ML-r²SCAN+rVV10 with HSE06 band edges gives P-43m Cu3TaTe4(100) on Fd-3m Si(111), fit 4 a valence offset (film less substrate) of -0.33 eV.